Task: estimate the ML-r²SCAN result for Mg6ZnCd2Te4Se5 in I-42m.
Answer: absolute hydrostatic piezoelectric constant dh 0.0 pC/N

Task: estimate the ML-r2SCAN+rVV10 and r2SCAN result for LiTlHAsO3 in C2.
Answer: absolute hydrostatic piezoelectric constant dh 1.6 pC/N

Task: estimate the ML-r2SCAN+rVV10 and r2SCAN result for SrLaPS in R3m.
Answer: absolute hydrostatic piezoelectric constant dh 0.5 pC/N

Task: estimate the ML-r²SCAN result for Cs3ThCuMoS7 in Cm.
Answer: absolute hydrostatic piezoelectric constant dh 2.4 pC/N

Task: estimate the ML-r²SCAN result for YNaSe2 in P212121.
Answer: absolute hydrostatic piezoelectric constant dh 0.0 pC/N

Q: What does ML-r²SCAN give for Ge2Sn2SiS6 in Cc?
A: The absolute hydrostatic piezoelectric constant dh is 22.9 pC/N.

Q: What does ML-r²SCAN give for Ba2ZnGe2OS6 in P-421m?
A: The absolute hydrostatic piezoelectric constant dh is 0.2 pC/N.

Task: estimate the ML-r²SCAN result for ZnBeS2 in P321.
Answer: absolute hydrostatic piezoelectric constant dh 0.1 pC/N

Q: What does ML-r2SCAN+rVV10 and r2SCAN give for V3P2Se3S5 in R3m?
A: The absolute hydrostatic piezoelectric constant dh is 2.4 pC/N.

Task: estimate the ML-r²SCAN result for chalcopyrite BeGeN2.
Answer: absolute hydrostatic piezoelectric constant dh 0.0 pC/N

Q: What does ML-r²SCAN give for GeSiSe4 in I-4?
A: The absolute hydrostatic piezoelectric constant dh is 0.2 pC/N.

Task: estimate the ML-r2SCAN+rVV10 and r2SCAN result for RbGeBr3 in R3m.
Answer: absolute hydrostatic piezoelectric constant dh 24.2 pC/N

Q: What does ML-r²SCAN give for K3Hf2H3Se3O16 in P2?
A: The absolute hydrostatic piezoelectric constant dh is 2.5 pC/N.

Task: estimate the ML-r²SCAN result for SrInB2HRuO9 in P1.
Answer: absolute hydrostatic piezoelectric constant dh 3.6 pC/N

Q: What does ML-r2SCAN+rVV10 and r2SCAN give for RbLiPH5O5 in Aem2?
A: The absolute hydrostatic piezoelectric constant dh is 1.5 pC/N.

Q: What does ML-r2SCAN+rVV10 and r2SCAN give for Ga7Te10 in R32?
A: The absolute hydrostatic piezoelectric constant dh is 0.3 pC/N.